formula	space group	system	theory	remark	result
orthorhombic AgNaSiF6	Pnma, No. 62	-	ML-HSE06	-	estimated band gap 5.39 eV
cubic Mg2LiNaP2 (331) surface	F-43m, No. 216	-	ML-r2SCAN	-	specific surface energy 0.72 J/m²
monoclinic GePb3C22	C2, No. 5	-	ML-r2SCAN+rVV10	-	ΔHf 0.09 eV atom⁻¹
trigonal NbAl35N36	P3m1, No. 156	-	ML-r2SCAN	-	ΔHf -1.58 eV atom⁻¹
GeSb2Te4(0001) [R-3m] on Ga2O3(100) [C2/m]	-	-	ML-r2SCAN+rVV10	this method failed a lab check	work of interfacial separation 0.33 J/m²
orthorhombic NiAlDy2O6	Pnma, No. 62	-	ML-r2SCAN+U	4f levels left out	estimated band gap 0.59 eV
a-W-Zn-In-Sn-O (cation ratio W:Zn:In:Sn = 33:32:27:8)	-	-	ML-r2SCAN+rVV10	a learned potential made the glass	modulus of elasticity 73 GPa
Ba8NiIrPd3Rh3	P31m	-	ML-r2SCAN	-	estimated band gap 0.00 eV
orthorhombic AuCo4Sc	Fddd, No. 70	-	ML-HSE06	-	estimated band gap 0.00 eV
CaSe(100) [Fm-3m]/ZrO2(100) [P4_2/nmc] heterojunction	-	-	ML-r2SCAN+rVV10 with HSE06 band edges	-	valence band offset of CaSe with respect to ZrO2 2.69 eV
monolayer BiOBr supported on Pb(111)	-	-	ML-r2SCAN+rVV10 with HSE06 band edges	this method failed a lab check	electron barrier height -0.43 eV
cubic NaBaGeTaO6	F-43m, No. 216	neutral oxygen vacancy (V_O), O-rich	ML-r2SCAN	-	E_f 5.33 eV
AcFe4Ge2	P42/mnm	-	ML-r2SCAN	-	intraband plasma frequency 3.11 eV
tetragonal ZrHf2MgN	P4/mmm, No. 123	-	ML-PBEsol	-	B0 138 GPa
monolayer HfS2 on Pt3Sn(111)	-	-	ML-r2SCAN+rVV10	-	unrelaxed W_sep 0.82 J/m²
amorphous Mg-doped Ga2O3 (14 cation % Mg)	-	-	ML-r2SCAN	a learned potential made the glass	static relative permittivity 11.0
triclinic C6H4Cl2BiN2	P-1, No. 2	-	ML-r2SCAN+rVV10	-	CBM effective mass 3.9 m_0
LaAl0.5Sc0.5O3/PbHfO3 on NaNbO3(001)	-	-	an ML model of a dielectric-dependent hybrid + SOC	this method failed a lab check	conduction band offset of PbHfO3 with respect to LaAl0.5Sc0.5O3 -2.51 eV
β-AlGaO3/β-(AlxGa1−x)2O3 (x = 0.375) heterojunction, pseudomorphic on β-Al1.25Ga0.75O3(010)	-	-	an ML model of a dielectric-dependent hybrid + SOC	this method failed a lab check	conduction band offset of β-Al0.75Ga1.25O3 with respect to β-AlGaO3 -0.34 eV
hexagonal Zr5Sc4	P6/mmm, No. 191	-	ML-r2SCAN, from the Fermi surface	-	mean plasma frequency 2.47 eV
BaSnO3	Pm-3m	Ba migration by the vacancy mechanism, charge: 2, path: the easiest	ML-r2SCAN on a learned potential's paths	-	diffusion barrier 4.65 eV
Bi12GeO20(110) [I23] on FeNi3(110) [Pm-3m]	-	-	ML-r2SCAN+rVV10	this method failed a lab check	work of interfacial separation 2.04 J/m²
monoclinic Mo2FeBaO8	C2/m, No. 12	temperature: 300 K	ML-r2SCAN	-	isotopically pure lattice thermal conductivity 1.15 W m⁻¹ K⁻¹
Im-3m W(100) on C2/m As2Te3(001)	-	-	ML-r2SCAN+rVV10 with HSE06 band edges	this method failed a lab check	electron barrier height 0.17 eV